{"formula": "ScBiOSe2", "sg": "P4/nmm", "xc": "ML-r2SCAN+rVV10", "electron effective mass [m_e]": 0.181}
{"formula": "K2Na2ReWBr12", "sg": "C2/m", "xc": "ML-r2SCAN+rVV10", "electron effective mass [m_e]": 6.7}
{"formula": "BaMo(AsO4)2", "sg": "C2/m", "xc": "ML-r2SCAN, without spin-orbit coupling, over all directions", "electron effective mass [m_e]": 7.4}
{"formula": "CdB2Se4", "sg": "I422", "xc": "ML-r2SCAN, without spin-orbit coupling, over all directions", "electron effective mass [m_e]": 0.44}
{"formula": "C28H26N4NiO10", "sg": "P-1", "xc": "ML-r2SCAN+rVV10", "electron effective mass [m_e]": 6.8}
{"formula": "SrMgHgS3", "sg": "R3m", "xc": "ML-r2SCAN+rVV10", "electron effective mass [m_e]": 0.264}
{"formula": "C8H12CdCl2N6O6", "sg": "P-1", "xc": "ML-r2SCAN+rVV10", "electron effective mass [m_e]": 10.8}
{"formula": "GaOBr", "sg": "Pmmn", "xc": "ML-r2SCAN+rVV10", "electron effective mass [m_e]": 0.31}
{"formula": "NaLiUS3", "sg": "P21/m", "xc": "ML-r²SCAN", "electron effective mass [m_e]": 9.5}
{"formula": "NaSn2(VO4)3", "sg": "R-3c", "xc": "ML-r²SCAN", "electron effective mass [m_e]": 4.8}
{"formula": "C9H20O4Se2", "sg": "P-1", "xc": "ML-r2SCAN+rVV10", "electron effective mass [m_e]": 3.6}
{"formula": "SrTm2O4", "sg": "Cmcm", "xc": "ML-r²SCAN", "electron effective mass [m_e]": 0.65}
{"formula": "LiH2PO4", "sg": "I-42d", "xc": "ML-r²SCAN", "electron effective mass [m_e]": 0.55}
{"formula": "Na2MnI2Cl2", "sg": "Cmmm", "xc": "ML-r2SCAN+U+rVV10", "electron effective mass [m_e]": 3.0}
{"formula": "Ba2MnHfSe5", "sg": "Cmc21", "xc": "ML-r2SCAN+rVV10", "electron effective mass [m_e]": 0.50}
{"formula": "O22H22Sb4", "sg": "P-1", "xc": "ML-r2SCAN+rVV10", "electron effective mass [m_e]": 0.55}
{"formula": "C15H9BrO4", "sg": "P-1", "xc": "ML-r2SCAN+rVV10", "electron effective mass [m_e]": 7.2}
{"formula": "SrCaCrNbO6", "sg": "Pc", "xc": "ML-r2SCAN+U", "electron effective mass [m_e]": 1.15}
{"formula": "RbNbCl6", "sg": "P222", "xc": "ML-r2SCAN+rVV10", "electron effective mass [m_e]": 5.2}
{"formula": "RbTiSeTe2", "sg": "P-1", "xc": "ML-r2SCAN+rVV10", "electron effective mass [m_e]": 1.77}
{"formula": "ZnSb2Te", "sg": "R3m", "case": "carriers: both", "xc": "ML-HSE06 with spin-orbit coupling where it matters, over all directions", "electron effective mass [m_e]": 0.181}
{"formula": "Pb3NdAlTi3O12", "sg": "Cm", "xc": "ML-r²SCAN", "electron effective mass [m_e]": 1.40}
{"formula": "K2Ba2NaLiCa2H12", "sg": "C2/c", "xc": "ML-r²SCAN", "electron effective mass [m_e]": 0.80}
{"formula": "Zn2CrO2(BO3)", "sg": "Pbam", "xc": "ML-r2SCAN+U", "electron effective mass [m_e]": 1.41}